Predictions of a model fitted to DFT for real and hypothetical materials (not first-principles results):

When orthorhombic YAu5Ga2 (Immm) is calculated with ML-r2SCAN meta-GGA, the percentage of solar radiation absorbed by an opaque slab is 31.6 %.
When YAgGa2Al (I-4m2) is calculated with ML-r2SCAN meta-GGA, the percentage of solar radiation absorbed by an opaque slab is 43.2 %.
When tetragonal TiNiP2 (P4/nmm) is calculated with ML-r2SCAN meta-GGA, the percentage of solar radiation absorbed by an opaque slab is 40.4 %.
We ran ML-r2SCAN meta-GGA on Cu6ZrAl (Pmm2) and found that its percentage of solar radiation absorbed by an opaque slab is 38.2 %.
We ran ML-r2SCAN meta-GGA on monoclinic Sr7Al2In6Ge2 (C2/m) and found that its percentage of solar radiation absorbed by an opaque slab is 46.9 %.
When tetragonal Ba2AuZn3Ir4 (P-4m2) is calculated with ML-r2SCAN meta-GGA, the percentage of solar radiation absorbed by an opaque slab is 43.4 %.
When hexagonal LuMn3B2 (P6/mmm) is calculated with ML-r2SCAN meta-GGA, the percentage of solar radiation absorbed by an opaque slab is 46.0 %.
We ran ML-r2SCAN meta-GGA on orthorhombic La6Co2Al (Immm) and found that its percentage of solar radiation absorbed by an opaque slab is 37.4 %.
We ran ML-r2SCAN meta-GGA on DyIrSb2 (P4/nmm) and found that its percentage of solar radiation absorbed by an opaque slab is 39.1 %.
We ran ML-r2SCAN meta-GGA on cubic Ti6RhZn (Pm-3) and found that its percentage of solar radiation absorbed by an opaque slab is 36.6 %.
We ran ML-r2SCAN meta-GGA on monoclinic ScMg3Al2 (C2/m) and found that its percentage of solar radiation absorbed by an opaque slab is 32.7 %.
We ran ML-r2SCAN meta-GGA on SrVBPb (Pm) and found that its percentage of solar radiation absorbed by an opaque slab is 51.2 %.
When Ca3Mn4Ge4 (I-43m) is calculated with ML-r2SCAN meta-GGA, the percentage of solar radiation absorbed by an opaque slab is 52.3 %.
When tetragonal Ti2Co2PdAl5 (P4/mbm) is calculated with ML-r2SCAN meta-GGA, the percentage of solar radiation absorbed by an opaque slab is 42.5 %.
When tetragonal Ga2Ir5Os5N4 (P-4m2) is calculated with ML-r2SCAN meta-GGA, the percentage of solar radiation absorbed by an opaque slab is 38.8 %.
We ran ML-r2SCAN meta-GGA on trigonal Pt3Ga2Si4 (P-3m1) and found that its percentage of solar radiation absorbed by an opaque slab is 37.7 %.